At the ML-r2SCAN+U and HSE06 level, BaNiFeF$_7$ (P2$_1$/c) shows an ε$_∞$ of 2.49.

According to ML-r2SCAN+rVV10, Mo(110) on Si-ended La2SiO5(010) (X1 oxyorthosilicate structure) (remark: this method failed a lab check) has a work of separation W$_{sep}$ of 1.30 J/m^2.

At the ML-r2SCAN+rVV10 level, amorphous La36Mg35Al29 oxynitride with 39% N (remark: a learned potential made the glass) shows a mass density ρ$_m$ of 4.61 g/cm^3.

At the ML-r²SCAN level, a (131)-oriented W$_2$NiPt$_3$ surface (C2/m) shows a surface energy γ of 2.34 J/m^2.

At the ML-HSEsol level, CaMg$_{12}$Zn$_3$Te$_{16}$ (I$\bar{4}$3m) shows an enthalpy of formation of -0.96 eV per atom.

According to ML-r2SCAN+rVV10 with HSE06 band edges, aluminum (001) bonded to silica (0001) (quartz type) has a Schottky barrier height for electrons of 2.34 eV.

At the ML-r²SCAN level, osmium diboride on 6H-SiC (000$\bar{1}$) shows an interface energy per unit area of 1.92 J/m^2.

According to ML-HSE, RaLu$_2$F$_8$ (C2/m) has an ε$_∞$ of 2.44.